tetragonal Ba2Y2ScPbF15 (space group P-42m) | ML-r2SCAN shifted to the HSE06 gap | long-wavelength birefringence 0.0079
SbZn2RhH8 (space group P-3m1) | ML-r2SCAN shifted to the HSE06 gap | long-wavelength birefringence 0.216
monoclinic Rb3K2TcO6 (space group C2/m) | ML-r2SCAN shifted to the HSE06 gap | long-wavelength birefringence 0.033
triclinic C16H15ClN4O2 (space group P-1) | ML-r2SCAN+rVV10 shifted to the HSE06 gap | long-wavelength birefringence 0.48
orthorhombic Cu2Pt3O8 (space group Pmn21) | ML-r2SCAN+U shifted to the HSE06 gap | long-wavelength birefringence 0.191
Ni2(MoO4)3 (space group R-3) | ML-r2SCAN+U shifted to the HSE06 gap | long-wavelength birefringence 0.0198
AlHfF7 (space group P21/c) | ML-r2SCAN+rVV10 shifted to the HSE06 gap | long-wavelength birefringence 0.0097
CaZnP2O7 (space group P21/c) | ML-r2SCAN+U shifted to the HSE06 gap | long-wavelength birefringence 0.0175